## Li2Zn4O5 (I-4)
ML-r2SCAN+U results
shear modulus: 46.4 GPa

## SnB8 (P-1)
ML-r2SCAN results
heat of formation: 0.05 eV atom⁻¹

## melt-quenched amorphous S-Se (36 at.% Se, balance S)
ML-r2SCAN+D3 results
remark: a learned potential made the glass
formation energy: 0.05 eV atom⁻¹

## monolayer GeS on MoSi2(110)
ML-r2SCAN+rVV10 with HSE06 band edges results
remark: this method failed a lab check
electron barrier height: 0.89 eV

## amorphous Cu51Al49 oxide
ML-r2SCAN results
remark: a learned potential made the glass
formation energy: -2.38 eV atom⁻¹

## MoWBe (Pnma), (210) surface
ML-RPBE results
RPBE ΔE_ads(*Cl): -1.65 eV

## TeNbTaO₆ (Pc, No. 7)
ML-HSE06, on the structure from r2SCAN results
ε_∞: 5.22

## Cu₅Si₂S (P2₁2₁2, No. 18), (120) facet
ML-RPBE results
RPBE ΔE_ads(*S): -0.79 eV